# Machine-learning estimates for real and hypothetical materials (not calculations)

KSbSe2 (space group Pnma) by ML-r2SCAN + SOC → valence-band spin-splitting coefficient α 0.0000 eV Å
Y3BiTe6 (space group P21/m) by ML-r2SCAN + SOC → valence-band spin-splitting coefficient α 0.0000 eV Å
BaCa2PtO6(O2) (space group P2/m, No. 10) by ML-r2SCAN + SOC → valence-band spin-splitting coefficient α 0.0000 eV Å
AgGdMoO5 (space group C2/c, No. 15) by ML-r2SCAN + SOC → valence-band spin-splitting coefficient α 0.0000 eV Å